Estimated by a model fitted to DFT

We ran ML-estimated HSE06 on a vacancy on the Ga sublattice with a single In interstitial as its nearest neighbour in InGaZnO4 in P2/m (an ordered alloy) (remark: shallow levels aren't counted) and found that its ε(+3/+2) − E_V is 0.06 eV. We ran surrogate HSE06 on F on the Si sublattice paired with Ta at a site normally held by Si at nearest-neighbour distance in Si-I and found that its reaction energy gain for F_Si(+1) + Ta_Si(+1) → F_Si–Ta_Si(+2) is 1.04 eV. When the O monovacancy and substitutional N on the O site side by side in monoclinic HfO2 is calculated with estimated HSE06, the neutral complex dissociation energy is 2.88 eV. We ran surrogate HSE06 on interstitial H next to interstitial Ni in diamond and found that its binding energy (positive if they attract) (H_i(0) + Ni_i(0) → H_i–Ni_i(0)) is 1.41 eV. We ran ML-estimated HSE06 on one O atom in place of a host N atom immediately neighbouring the O_N substitutional defect in wurtzite AlN in P63mc and found that its pair binding energy at total charge +2 is -0.59 eV. When N on O's site next to interstitial O in quartz (SiO2) in P3221 is calculated with ML-predicted HSE06, the energy lowering upon pairing, N_O(+1) + O_i(+1) → N_O–O_i(+2) is 1.85 eV. When a complex of Ti at a site normally held by In and S occupying one P site at nearest-neighbour separation in zinc-blende InP in F-43m is calculated with ML-estimated HSE06 (remark: shallow levels aren't counted), the +2/+1 thermodynamic level (from VBM) is 0.4 eV. When a complex of Si on the W site and Ti in place of one W atom in bulk 2H-WSe2 is calculated with estimated HSE06, the fixed-charge binding energy for Si_W(0) + Ti_W(0) → Si_W–Ti_W(0) is 0.13 eV. We ran surrogate HSE06 on a Li interstitial beside a C interstitial in m-ZrO2 (remark: shallow levels aren't counted) and found that its transition level above valence band (+2/+1) is 2.79 eV. When interstitial Br with charge +3 in MgO in Fm-3m (rock-salt) is calculated with estimated r2SCAN, the migration barrier is 2.33 eV. We ran ML-predicted HSE06 on the nearest-neighbour pair of an empty N lattice site and the Mg-on-Ga substitution in wurtzite GaN (remark: shallow levels aren't counted) and found that its thermodynamic +2/0 level above the valence band is 0.77 eV. We ran surrogate HSE06 on the nearest-neighbour pair of the Zn-on-C substitution and F on the C sublattice in 4H-SiC and found that its binding energy when E_F lies at mid-gap is 2.53 eV. When a complex of Ba substituting for Al and an extra, interstitial Ni atom in alpha-Al2O3 in R-3c is calculated with ML-predicted HSE06 (remark: shallow levels aren't counted), the ε(+3/+2) − E_V is 0.37 eV. We ran estimated HSE06 on a nearest-neighbor pair of Sc substituting for Hf and Cu in place of one Zr atom in HfZrO4 in Pc (an ordered alloy) (remark: shallow levels aren't counted) and found that its -2/-3 ionization level above the VBM is 2 eV. When a complex of carbon in place of one oxygen atom and a C_i interstitial in beta-Ga2O3 in C2/m is calculated with estimated HSE06, the binding energy of the complex formed via C_O(0) + C_i(+2) → C_O–C_i(+2) is 1.85 eV. When Sb on Ge's site next to W on Ge's site in diamond-cubic Ge in Fd-3m is calculated with estimated HSE06 (remark: shallow levels aren't counted), the ε(+1/0) − E_V is 0.7 eV. We ran ML-estimated r2SCAN on vacancy-assisted C on As sites (with V_As) with charge 0 in zinc-blende AlAs and found that its migration enthalpy is 2.61 eV. We ran surrogate HSE06 on Ti on the La site beside Sb substituting for La in hexagonal La2O3 (remark: shallow levels aren't counted) and found that its E(+1/0) − E_VBM is 3.87 eV. When a complex of W on the Mo site and a Be_i interstitial in bulk 2H-MoS2 is calculated with ML-HSE06 (remark: shallow levels aren't counted), the +1/0 level, VBM-referenced is 1.14 eV. When Zr substituting for B in the first coordination shell of Fe on the B sublattice in BN in F-43m is calculated with ML-HSE06, the defect-pair binding energy for Fe_B(-1) + Zr_B(+1) → Fe_B–Zr_B(0) is 1.54 eV. We ran ML-predicted HSE06 on the nearest-neighbour pair of a single W atom replacing Sr and S at a site normally held by O in tetragonal SrTiO3 and found that its binding energy of the pair in charge state +8 is -0.22 eV. When an extra Li atom between lattice sites adjacent to Mg occupying one Zn site in zinc-blende ZnTe is calculated with ML-HSE06, the pair binding energy at total charge +1 is 0.06 eV. We ran estimated HSE06 on a nearest-neighbor pair of P at a Ge site and Au on the Ge site in SiGe, ordered as zinc blende (the real alloy is random) and found that its energy gain upon Au_Ge(-1) + P_Ge(+1) → Au_Ge–P_Ge(0) is 0.55 eV. When Si on Ga's site next to interstitial Cu in cubic GaAs is calculated with ML-predicted HSE06, the binding energy of the complex formed via Si_Ga(+1) + Cu_i(+1) → Si_Ga–Cu_i(+2) is -0.24 eV.